compound & symmetry & method & Froehlich coupling parameter of the electron polaron \\
\hline
Sm2EuBeO5 & P21/c & ML-r2SCAN & 2.26 \\